ML-r²SCAN predicts that a-Co-B (37 at.% B, balance Co) (remark: a learned potential made the glass) has a formation energy of -0.04 eV/atom.